All results below come from a machine-learned surrogate that estimates what the named method would give; none is a calculation or measurement. Some random noise has been added.

For an extra Au atom between lattice sites trapped by a dopant-vacancy complex of composition Zn4V in Si (Fd-3m), we find the estimated HSE06 attachment energy (one extra neutral interstitial joining a neutral cluster, positive if bound) to be 3.4 eV.
Our estimated r2SCAN estimate of the interface segregation energy for an interface between Sc and Si(001) containing an interstitial Fe atom (remark: an idealized interface) is -1.8 eV.
Applied to one Ti atom in an interstitial position as a nearest neighbour of substitutional Ti on the Ge site in rutile GeO2, estimated HSE06 gives the neutral complex binding energy as 1.20 eV.
We report the estimated r2SCAN+rVV10 relaxed separation energy per unit area for Ag(001) in contact with MoO2(100) (tugarinovite structure) across an interface containing 3.7e14 atoms/cm² of N (remark: this method has passed no lab check, and failed one on pairs that react) as about 1.1 J/m².
Estimated HSE06 neutral binding energy (referenced to the two isolated neutral defects, positive if pairing is favoured) for the Hf interstitial and the As-on-N substitution in adjacent positions in the GaN (P63mc) lattice: about 0.65 eV.
For reference, the estimated HSE06 neutral-pair binding energy (positive when the pair is more stable than its separate neutral parts) for a pair of adjacent defects in ZrSiO4 (I41/amd) comprising the V_Si defect and the Mn-on-Si substitution is 2.11 eV.
We consider Pt on the Ge sublattice adjacent to the Ru interstitial in germanium, for which the estimated HSE06 defect binding energy (pair and separate parts all uncharged, positive means bound) is 1.3 eV.
Estimated r2SCAN puts the work of adhesion (energy per area to part the interface into relaxed surfaces, leaving the impurity where the energy is lower) for a film of W(110) on α-cristobalite-type SiO2(111) with a sheet density of 1.0e15 C atoms per cm² at the interface (remark: not checked against measurements) at 0.78 J/m2.
At the estimated HSE06 level, the interstitial detachment energy (cost of moving the added interstitial far from the cluster, all species neutral) for the dopant-decorated vacancy TeV in Ge with one Li atom in an interstitial position attached is 1.57 eV.
